Q: What does ML-DFT-r2SCAN give for CsZr6Se8 (space group P-3)?
A: The absorption cross section per unit volume of a small sphere in water from 400 to 700 nm is 17.9 μm²/μm³.

Task: estimate the ML-DFT-r2SCAN result for Sr<sub>3</sub>MgAl<sub>3</sub> (space group Cmcm, no. 63).
Answer: absorption cross section per unit volume of a small sphere in water from 400 to 700 nm 26.1 μm²/μm³

Q: What does ML-DFT-r2SCAN give for La<sub>2</sub>Pt<sub>7</sub>AlIn<sub>3</sub> (space group I-4m2, no. 119)?
A: The absorption cross section per unit volume of a small sphere in water from 400 to 700 nm is 16.4 μm²/μm³.

Task: estimate the ML-DFT-r2SCAN result for Zr<sub>2</sub>AlCoPd<sub>4</sub> (space group F-43m, no. 216).
Answer: absorption cross section per unit volume of a small sphere in water from 400 to 700 nm 15.3 μm²/μm³

Q: What does ML-DFT-r2SCAN give for MgZr2Pd2Al2 (space group C2/m)?
A: The absorption cross section per unit volume of a small sphere in water from 400 to 700 nm is 17.6 μm²/μm³.

Q: What does ML-DFT-r2SCAN give for Mg<sub>5</sub>Ti<sub>4</sub>Zn<sub>3</sub>Ir<sub>9</sub>Rh<sub>3</sub> (space group F-43m, no. 216)?
A: The absorption cross section per unit volume of a small sphere in water from 400 to 700 nm is 11.0 μm²/μm³.

Task: estimate the ML-DFT-r2SCAN result for ScNi<sub>2</sub>Al<sub>2</sub> (space group P-3m1, no. 164).
Answer: absorption cross section per unit volume of a small sphere in water from 400 to 700 nm 16.0 μm²/μm³

Task: estimate the ML-DFT-r2SCAN result for Pd<sub>8</sub>In<sub>2</sub>Te (space group P4/mmm, no. 123).
Answer: absorption cross section per unit volume of a small sphere in water from 400 to 700 nm 18.4 μm²/μm³

Q: What does ML-DFT-r2SCAN give for Mg<sub>3</sub>Ni<sub>2</sub>Al (space group Fd-3m, no. 227)?
A: The absorption cross section per unit volume of a small sphere in water from 400 to 700 nm is 14.9 μm²/μm³.

Q: What does ML-DFT-r2SCAN give for Zr<sub>10</sub>AgSn<sub>7</sub> (space group I4<sub>1</sub>/a, no. 88)?
A: The absorption cross section per unit volume of a small sphere in water from 400 to 700 nm is 14.6 μm²/μm³.

Q: What does ML-DFT-r2SCAN give for Y<sub>3</sub>Ga<sub>3</sub>Al (space group Cmcm, no. 63)?
A: The absorption cross section per unit volume of a small sphere in water from 400 to 700 nm is 18.1 μm²/μm³.

Q: What does ML-r2SCAN+rVV10 give for Ba<sub>2</sub>CuSnSbTePt (space group I-4, no. 82)?
A: The absorption cross section per unit volume of a small sphere in water from 400 to 700 nm is 17.2 μm²/μm³.